Rough figures, taken from calculations and perturbed at random.

With the approximate r2SCAN functional, the free energy of solute segregation to grain boundaries for Nb in Al at 500 K works out to -0.29 eV.
The approximate HSE06 value of the energy barrier for migration within the (0 0 1) plane for Zn hopping between interstitial positions in rhombohedral yttrium oxyfluoride (q=+2) is 2.47 eV.
When amorphous Ga0.6Al0.4O1.5 on GaN (remark: a learned potential made the glass; this method failed a lab check: barrier for electrons) is treated with approximate r²SCAN with hybrid band edges, the electron tunneling barrier is about 0.92 eV.
With the approximate HSE06 with spin–orbit coupling functional, the hole barrier from In0.5625Ga0.4375As0.5625P0.4375 into In0.6875Ga0.3125As0.8125P0.1875 for the junction between In0.5625Ga0.4375As0.5625P0.4375 and In0.6875Ga0.3125As0.8125P0.1875 on InP(001) works out to about 0.0 eV.
For O replacing N next to a vacant N site in 2H-aluminum nitride, the ε(1-/2-) − Ev expected from approximate PBE0 is about 5.39 eV.
Within the approximate r²SCAN+rVV10 approximation, the work of interfacial separation for P-6m2 MoP(10-11) on Cmce LaOS(111) (remark: this method failed a lab check: work of separation) takes the value about 1.90 J m-2.
Our approximate HSE06 estimate of the E(solute at interface) − E(solute in bulk GaN) for bismuth substituted for nitrogen at the interface of In0.25Ga0.75N grown on GaN(0001) (2.85×10¹⁴ per cm²) is -0.66 eV.
The approximate r2SCAN functional places the migration barrier Em in the [0 0 1] direction for K hopping between interstitial positions in β-silicon nitride (q=+1) at 0.10 eV.
The short answer is that the approximate r²SCAN+rVV10 with HSE06 band edges electron barrier from PtSTe into Mo0.5W0.5Te2 for monolayer MoxW1−xTe2 (x = 0.5) stacked on monolayer PtSTe is 0.07 eV.
System: vanadium hopping between interstitial positions in zinc-blende ZnTe (q=0, unpaired electrons: 3) (remark: The search reached its limit of time before it had tried every likely hop, so a lower path is likelier than usual; In r2SCAN, at the highest saddle, a mostly filled level lies 0.31 eV above the host's conduction edge, so with that method's gap the defect may not hold this charge there; If the spin changes on the way, to 5 unpaired electrons, the barrier in r2SCAN could be as low as 0.73 eV; If the spin changes on the way, to 5 unpaired electrons, the barrier in HSE06 could be as low as 0.82 eV); functional: approximate HSE06; ΔEm for 3D migration: 1.4 eV.
At the approximate HSE06 level, the ε(2-/4-) − Ev for a vacant Y site next to the H interstitial in cubic yttria (Ia-3, #206) is about 5.1 eV.
Note that the approximate r²SCAN+rVV10 with HSE06 band edges electron barrier from InSb into Cu2HgGeS4 for the tetragonal Cu2HgGeS4(110)/cubic InSb(110) heterointerface is 0.06 eV.
For a substitutional carbon dopant at the amorphous-Ti0.50Si0.50-on-Si contact (wide sample 10, atomic layer 1, Si site 1, neighbouring atoms: 1 Ti and 4 Si), the bulk-to-site segregation energy expected from approximate r²SCAN (VASP, relaxed, cutoff ev: 520, force limit: 0.015) is about -0.70 eV.
